Estimates, from a fitted model

# ML-estimated band gap [electron volts]
Te2As2Se: 0.73
TlErEuS₃: 1.8
Ge₀.₄Ti₀.₆Se₂ (#164): 0.31
RuGe₂: 0.36
NiCdSe₂: 0.60
Ca9Ge4SeS15: 2.9
V₄CoK₂O₁₂: 1.7
K2BaP2S5.96Se0.04: 3.9